Estimated by a model fitted to DFT

* wurtzite AlN (P63mc, #186), pair made of a zirconium substitutional on aluminum and interstitial vanadium: ML-estimated HSE06 binding energy of the complex (Fermi energy at the valence band edge, positive means attraction) -1.39 eV
* α-Al2O3, substitutional Zn on the Al sublattice paired with a Li interstitial: surrogate HSE06 energy released by the reaction Zn_Al(+1) + Li_i(+1) → Zn_Al–Li_i(+2) -0.05 eV
* zinc-blende GaAs, nearest-neighbour pair of one Sr atom in place of a host Ga atom and one As atom in place of a host Ga atom: ML-predicted HSE06 energy lowering upon pairing, As_Ga(+1) + Sr_Ga(-1) → As_Ga–Sr_Ga(0) 0.49 eV
* sphalerite ZnTe, pair made of a substitutional aluminum impurity at the zinc site and the vanadium interstitial: ML-predicted DFT-HSE06 Eb for (Al_{Zn}-vanadium_{i})^{0} from Al_{Zn}^{+} + vanadium_{i}^{-} (energy cost of separating the pair) 0.62 eV